Estimates for ideal, clean interfaces

With ML-estimated r2SCAN+rVV10, we obtain for P6₃/mmc AlTi₄N₃(0001) on P6₃/mmc Ti₃Al(202̄1) an interface separation energy of 4.6 J m⁻².
With ML-estimated r2SCAN+rVV10, we obtain for P6₃/mmc Mg(101̄0) on P4/nmm LaCuOSe(101) (remark: this method failed a lab check: work of separation) an interface separation energy of 1 J m⁻².
Calculations on Pm3̄m Fe₄N(100) on R3̄m Bi₂Te₃(0001) with ML-estimated r2SCAN+rVV10 (remark: this method failed a lab check: work of separation) yield an interface separation energy of 2.1 J m⁻².
With ML-estimated r2SCAN+rVV10, we obtain for Fm3̄m Al(111) on P4̄m2 Ga₂AsP(112) [zincblende (110)] (remark: this method failed a lab check: work of separation) an interface separation energy of 1 J m⁻².
Calculations on an Al(111) coating on CdF₂(110) with ML-estimated r2SCAN+rVV10 (remark: this method failed a lab check: a work of adhesion's change between two substrates) yield a work of interfacial separation per unit area of 1.4 J m⁻².
Calculations on C2/m TaTe₂(201̄) on P2₁/c La₂SiO₅(101̄) with ML-estimated r2SCAN+rVV10 (remark: this method failed a lab check: work of separation) yield an interface separation energy of 0.4 J m⁻².
Calculations on I4/m Ti₅Se₄(110) on I4₁/amd TaBO₄(110) with ML-estimated r2SCAN+rVV10 (remark: this method failed a lab check: work of separation) yield an interface separation energy of 0.8 J m⁻².
Calculations on P-6m2 LiPd(10-11) on P6/mmm YCo5(10-10) with ML-estimated r2SCAN+rVV10 yield an interface separation energy of 2.9 J m⁻².